Estimates from a network trained on simulations for real and hypothetical materials (not first-principles results):

We ran ML-r²SCAN+rVV10 on Na3AgO2 (001) deposited on SnO (001) (remark: this method failed a lab check) and found that its work of separation is 0.34 J/m².

We ran ML-r²SCAN+rVV10 on Cu2ZnSnS4 (100) deposited on Bi2MoO6 (120) (remark: this method failed a lab check) and found that its work of separation is 0.64 J/m².

We ran ML-r²SCAN+rVV10 on CaCN2 (01-12) deposited on CuGaSe2 (110) (remark: this method failed a lab check) and found that its work of separation is 0.73 J/m².

We ran ML-r²SCAN+rVV10 on LaN (100) deposited on cubic TaN (100) (remark: this method failed a lab check) and found that its work of separation is 1.56 J/m².